Approximate values from a learned model for known or invented materials.

We ran ML-r²SCAN on tetragonal ScTi4N5 (space group I4/m) and found that its vibrational Helmholtz free energy at 200 K is 67 meV/atom.
We ran ML-r²SCAN on orthorhombic Ba2Ag3B4Sn (space group I222) and found that its elastic constant C12 is 39 GPa.
We ran ML-r2SCAN+rVV10 shifted to the HSE06 gap on monoclinic C15H11Br2N3Zn (space group C2/c) and found that its birefringence value (Δn) at λ = 589 nm is 0.4.
We ran ML-r²SCAN on tetragonal CrMn2Co (space group P4/mmm) and found that its spectral width of the indefinite-permittivity range is 0.00 eV.